BaVInSn2Pt3 [P4/nmm] by ML-DFT-r2SCAN => 400–700 nm absorption cross section per volume of a sphere in water in the small-particle limit 19 μm²/μm³
CdF2(110)/Pb2OClF(010) by ML-r²SCAN+rVV10 => closest atomic contact across the interface 2.6 Å
SrMg2P2 [C2/c, no. 15] by ML-r²SCAN+SOC => spin-splitting coefficient α_CB 0.000 eV Å
P26H20CoN10S2 [C2/m, no. 12] by ML-r²SCAN+rVV10 => net magnetic moment μ 0.02 μB per atom
Ba4Zr3O10 [I4/mmm], interstitial Zr, in the growth that favours it most by ML-r²SCAN with HSE06 band edges (remark: further charges may be stable) => ΔE_f(q = +2) with the Fermi energy at the VBM -3.1 eV
K2SrBeBi2As [P-1, no. 2] by ML-r²SCAN+rVV10 => vibrational zero-point energy 26 meV/atom
Cu2ZnF8 [I23, no. 197] by ML-r²SCAN+U => θ_D 329 K
Zn8P2Te [C2/m, no. 12] by ML-DFT-r2SCAN => interband contribution to ε_2 at 1.25 eV 22
Mn9Ga2Sb [P4/mmm, no. 123] by ML-DFT-r2SCAN => transverse contraction ratio 0.23
GaH12C5ClO [R3m, no. 160] by ML-DFT-HSE06 => electronic polarisability 14 Å³ per formula unit
CuRhTe [Pnma, no. 62] by ML-DFT-r2SCAN => energetic preference for ferromagnetism over the lowest-lying alternative ordering 1 meV per magnetic atom
Rb2MoBr6 [Fm-3m, no. 225] by ML-r²SCAN+U+rVV10 => phonon free energy F_ph(298 K) -70 meV/atom
Sc4Hf2C5 [Cc, no. 9] by ML-DFT-r2SCAN => percentage of solar radiation absorbed by an opaque slab 55 %
Sc2Pd2O7 [P21/c] by ML-DFT-r2SCAN => highest LO phonon frequency at Γ 750 cm⁻¹
LiCdLaSe3 [Cmcm] by ML-r²SCAN+rVV10 shifted to the HSE06 gap => photon energy hν at the 10 per micron onset of direct absorption 3.4 eV
Gd2BeSiO6 [P-4m2] by ML-DFT-r2SCAN => C11 284 GPa
Be2SnGeSb4 [I-42d, no. 122] by ML-DFT-r2SCAN => ω_max 497 cm⁻¹
Pbca HfO2(001) on P63/mmc SrIn2P2(0001) by ML-r²SCAN+rVV10 => interfacial dipole 0.3 eV
Sr3AsP2 [P-62m, no. 189] by ML-DFT-r2SCAN => centroid of the phonon DOS 155 cm⁻¹
TbPtP [F-43m, no. 216] by ML-DFT-r2SCAN => constant-volume specific heat capacity at 298 K 0.18 J g⁻¹ K⁻¹
Nb5Se4(110)/Na2PtO2(001) by ML-r²SCAN+rVV10 with HSE06 band edges (remark: this method failed a lab check) => E_F − E_v at the interface 1.5 eV
skutterudite IrAs3 by ML-DFT-r2SCAN => atomization energy per atom with SOC 4.2 eV per atom
Ba3SeS2 [Immm] by ML-r²SCAN+rVV10 => ω_max 241 cm⁻¹
TlAg3Te2 [C2/m] by ML-r²SCAN+rVV10 => predicted V(∂E_g^dir/∂V) 0.7 eV
C8H8O4Zn [P-1], at 300 K by ML-DFT-r2SCAN => phonon thermal conductivity κ_ph in grains of size 100 nm 1.5 W m-1 K-1
Mg7Hf(BO3)6 [R-3, no. 148] by ML-DFT-r2SCAN => highest LO phonon frequency at Γ 1447 cm⁻¹
TaNb4TlCu2O15 [Pmmm, no. 47] by ML-DFT-r2SCAN => ω_max 942 cm⁻¹
Ba5Nb4O15 [P-3m1], at 300 K by ML-DFT-r2SCAN => coherences' conductivity κ_C as a percentage of total lattice thermal conductivity 21
MgGaAlSe4 [Ama2, no. 40] by ML-r²SCAN+rVV10 => V/N 25 Å^3/atom
LuCo2Ru3 [P-3m1, no. 164] by ML-DFT-r2SCAN => mean sound speed 2.7 km s⁻¹
Hf3ZnGa2Si3Ni4 [P-4m2] by ML-DFT-r2SCAN => interband contribution to ε_2 at 1.5 eV 21
V2Te9 [P21212, no. 18] by ML-r²SCAN+rVV10 shifted to the HSE06 gap => ideal solar cell efficiency for a 0.5 μm thick absorber with direct absorption only 27 %